1. β-(Al0.75In0.25)2O3/β-Al0.75In0.5Ga0.75O3 heterojunction (substrate: β-Al0.25In0.25Ga1.5O3(010)): an ML model of a dielectric-dependent hybrid+SOC (remark: this method failed a lab check) conduction band offset of β-Al0.75In0.5Ga0.75O3 with respect to β-Al1.5In0.5O3 -0.84 eV
2. KTa0.25Sb0.75O3/KTaO3 heterojunction (substrate: K0.5Ag0.5NbO3(001)): an ML model of a dielectric-dependent hybrid+SOC (remark: this method failed a lab check) conduction band offset of KTaO3 with respect to KTa0.25Sb0.75O3 0.96 eV
3. Ba0.5Sr0.5ZrO3/SrZr0.75Hf0.25O3 heterojunction (substrate: Ca0.5Pb0.5HfO3(001)): an ML model of a dielectric-dependent hybrid+SOC (remark: this method failed a lab check) conduction band offset of SrZr0.75Hf0.25O3 with respect to Ba0.5Sr0.5ZrO3 0.43 eV
4. β-AlIn0.25Ga0.75O3/β-(Al0.75Ga0.25)2O3 heterojunction (substrate: β-Ga2O3(010)): an ML model of a dielectric-dependent hybrid+SOC (remark: this method failed a lab check) conduction band offset of β-Al1.5Ga0.5O3 with respect to β-AlIn0.25Ga0.75O3 0.85 eV